# Predictions of a model fitted to DFT (not calculations)

compound  space group  theory  distance to the next valence band [eV]
BaTiS3  Pm-3m  ML-r2SCAN+rVV10  0.002
K2Hf3Br9  C2/m  ML-r2SCAN+rVV10  0.736
AcZrSbO6  P-31c  ML-DFT-r2SCAN  0.004
K8Rb4Cd3Te3O18  R3  ML-DFT-r2SCAN  0.002
C3H6MgI2NS2  C2/c  ML-r2SCAN+rVV10  0.002
K2CaThF8  P2/c  ML-DFT-r2SCAN  0.002
RbSmP2S6  P21  ML-DFT-r2SCAN  0.013
Pb10H16B2Cl6P2  Cmc21  ML-r2SCAN+rVV10  0.198
C5H8ClNO3  P212121  ML-r2SCAN+rVV10  0.000
Cu2ZnGeO4  Pnnm  ML-DFT-r2SCAN  0.004
MgInGaTe2S2  C2  ML-r2SCAN+rVV10  0.182
TiSn7O16  C2  ML-DFT-r2SCAN  0.156